# Estimates from a network trained on simulations for known or invented materials

When Bi2O2Se(103) covered by LiAlGe(110) is calculated with ML-r2SCAN+rVV10 (remark: this method failed a lab check), the interface separation energy is 1.37 J m⁻².
We ran ML-r2SCAN+D3 on glassy Ga–Ge–As–Te–S (14 at.% Ga, 23 at.% Ge, 11 at.% As, 23 at.% Te and 29 at.% S) (remark: a learned potential made the glass) and found that its estimated energy gap excluding band tails is 1.38 eV.
We ran ML-HSE on SnMgCaO4 (Imma) and found that its estimated band gap is 4.19 eV.
When AlSb(100) covered by InGaSb2(100) [zincblende (110)] is calculated with ML-r2SCAN+rVV10 (remark: this method failed a lab check), the interface separation energy is 1.17 J m⁻².
When FeBi2S2O2 (Fd-3m) is calculated with ML-r²SCAN, the CBM effective mass is 0.59 mₑ.
When CrSi3 on an amorphous ZrO2 substrate, with 2 O/nm² at the interface is calculated with ML-r²SCAN (remark: a learned potential made the glass), the work per unit area to separate the interface without relaxation is 2.64 J m⁻².
We ran ML-r²SCAN on glassy SiMgAlOx (Si:Mg:Al = 67:27:6) (remark: a learned potential made the glass) and found that its estimated E_gap (incl. tail states) is 4.42 eV.
When GaRu2Y6 (Immm) is calculated with ML-r²SCAN, the E_form is -0.37 eV per atom.
When a (10-12) slab of Al12CdO19 (P6_3/mmc) (from the bulk band edges) is calculated with ML-r²SCAN, the IP is 6.54 eV.
We ran ML-r²SCAN on glassy ZnGeHfSnOx (Zn:Ge:Hf:Sn = 66:20:10:4) (remark: a learned potential made the glass) and found that its static k value is 12.9.
We ran ML-r²SCAN on Sr3IrGa3 (C2/m) and found that its elastic shear modulus is 19.8 GPa.
When Ta in Pd at 650 K is calculated with ML-r²SCAN, the free energy of grain boundary segregation is -0.04 eV.
When a (0 0 1) slab of ordered Zr0.6Ti0.4Mn3As2 (I4mm) is calculated with an ML model of the study of adsorption in HSE06 (starting from r2SCAN's structures), the ΔE_H* (HSE06) is -0.16 eV.
We ran ML-r2SCAN+rVV10 on glassy ZrBaOx (Zr:Ba = 97:3) (remark: a learned potential made the glass) and found that its elastic modulus (E) is 134 GPa.
We ran ML-r²SCAN on I solute in Ag at 500 K and found that its free energy of grain boundary segregation is -0.66 eV.
When glassy SiLaZrOx (Si:La:Zr = 60:27:13) is calculated with ML-r2SCAN+rVV10 (remark: a learned potential made the glass), the density ρ is 3.97 g/cm^3.